NbFeTe3 bilayer
functional: ML-r2SCAN+rVV10
remark: this method failed a lab check
work of separation W_sep: 0.336 J m-2

Ge7F16 (#9)
functional: ML-r2SCAN+rVV10
remark: without LO-TO splitting
highest Γ-point phonon frequency: 637 1/cm

Pt4MgSc5 (#123)
functional: ML-r²SCAN
elastic shear modulus: 40.6 GPa

InCs3Br6 (#84)
functional: ML-r2SCAN+rVV10
effective hole mass: 5.3 m_e

Y5Si2B8 (#127)
functional: ML-r²SCAN
bulk elastic modulus: 130 GPa

In2PtRuNb2 (#122), (110) surface plane, from the bulk band edges
functional: ML-HSE06
ionization energy: 4.65 eV

amorphous Si19S11Te58Sb12
functional: ML-r2SCAN with HSE06's shift
remark: a learned potential made the glass; this method failed a lab check
estimated Tauc band gap: 0.97 eV

BaZn3B2O6F2 (#147), (0001) surface plane
functional: ML-r²SCAN
specific surface energy: 0.50 J m-2